# Approximate values from a learned model for possibly hypothetical materials (not first-principles results)

At the ML-DFT (r2SCAN) level, BiOsO4 (space group Pnna) shows a band center of the strongest IR absorption of 530 cm⁻¹.

According to ML-r2SCAN and HSE06, Er2Pt(SeO4)2(TeO3)2 (space group P-1) has a band center of the strongest IR absorption of 773 cm⁻¹.